Learned estimates of DFT results for known or invented materials:

We ran ML-r²SCAN on the (10-11) surface of GdNi3 in R-3m and found that its WF is 3.02 eV.
When Ba2SrSbN in P4/mmm is calculated with ML-r2SCAN+rVV10, the predicted band gap E_g is 0.00 eV.
We ran ML-r²SCAN on LiYSn5Te2S6 in Cmm2 and found that its formation energy from the elements is -0.78 eV atom⁻¹.
We ran ML-HSE on the (10-10) face of trigonal Mg₂Fe(CN)₆ in No. 162 (from the bulk band edges) and found that its IP is 7.67 eV.